Machine-learning estimates, not calculations

ML-predicted r2SCAN+rVV10 predicts that a film of TiAlN<sub>2</sub>(001) [rock salt (100)] on K<sub>2</sub>Se(111) (remark: this method failed a lab check: work of separation) has an ideal work of separation (W<sub>sep</sub>) of 0.37 J/m2.
ML-predicted r2SCAN+rVV10 gives P63/mmc Mg(0001) on Pnma ZrPtGe(100) an ideal work of separation (W<sub>sep</sub>) of 2.16 J/m2.
ML-predicted r2SCAN+rVV10 gives the CoSi(001)/Cu(111) interface (remark: this method has passed no lab check, and failed one on pairs that react) a separation work of 3.27 J/m2.
ML-predicted r2SCAN+rVV10 predicts that P63/mmc Ti2GaC(0001) on Pnma Ni2Ge(100) has an ideal work of separation (W<sub>sep</sub>) of 4.15 J/m2.